Estimates, from a fitted model

# ML-estimated thermal conductivity [W m⁻¹ K⁻¹]; ML-estimated fusion temperature [kelvin]; ML-estimated bulk modulus K [GPa]
Ta2PtS6 = 15 1594 54
La3Al5O12 garnet = 8 2152 170
Gd3FeO6 = 3.6 2187 150
Ba0.02Co0.98O (P63mc) = 6.8 1787 140
SrCS3 = 1.0 966 33
Cd0.9Mg0.1Te = 2.1 1237 41
Eu3Cl2F4 = 2.1 1406 61
Tb0.8Dy0.2Mg2Cu9 = 46 1175 100
Si0.95Br0.05 = 16 1375 75
Zr3Se4Cl (P-1) = 2.5 1673 53
Zr0.69Ti0.31CoSb = 12 1829 130
GeMgO4Sr = 2.7 1869 90
LiBiTe2 = 0.70 1005 30
Mo2CSF14 = 1.0 324 11
FeBMo = 23 2140 290
InGe7Rh3 = 4.7 1225 130
Gd3GaSb3P = 2.4 1539 69
Ga0.192Tm0.768Te = 1.1 1741 45
Si3Fe = 10 1376 150
La1.9Nd0.1WO6 = 2.5 2181 120
CuAs1.9P0.1 = 9 874 80
SeCl2 = 1.4 349 10
RbOsICl4 = 0.78 542 11
AgMg2InO4 = 5.9 1842 140
Cu3Se3Cl (Pnma) = 1.4 817 49
Cs2SnO3 = 1.3 1280 45
Zn0.798Hg0.042Be0.04Mg0.12Se = 2.2 1496 63
YbBi2Cd2 = 2.0 878 43
Br2O5 = 2.2 378 17
Ce2Te4H2S11 = 0.9 784 24
Ho2Mn12As7 = 3.3 1437 90
EuCr3Cd2P5 = 3.1 1428 80